Please note that all values here are machine-learned estimates of the indicated method's results, not actual calculations or measurements. Some random noise has been added.

Entry for a substitutional Mg impurity adjacent to an interstitial Cr atom in diamond cubic Si: ML-HSE06 binding energy (positive if they attract) (between neutral defects) = about 1.8 eV.
Density functional theory with ML-HSE06 puts the pair binding energy (neutral defects, positive = bound) for an interstitial Ag atom paired with an interstitial Mn atom in anatase (titanium dioxide) at about 0.14 eV.
We consider a film of Au(001) on NaCl(110) with Cl at a dose of 4.6e14 cm^-2 at the interface (remark: this method failed a lab check: a work of adhesion's change between two substrates), for which the ML-r2SCAN+rVV10 work of separation after relaxation is 0.53 J m-2.
The interface segregation energy (lowest-energy interface site minus semiconductor bulk site) for the Gd$_5$Si$_3$ (relaxed from COD 1533596)/Si(111) heterointerface hosting one Cu atom in an interstitial position (remark: an idealized interface), according to ML-r²SCAN, is about -1.64 eV.
For reference, the ML-HSE06 binding energy for neutral defects (energy cost of separating the pair) for substitutional Fe neighboring substitutional Mg in Ge is 0.9 eV.
[ML-r²SCAN] The interface segregation energy for the Cu_i defect in the interfacial region of WN/Si(110) (remark: an idealized interface) is -0.6 eV.
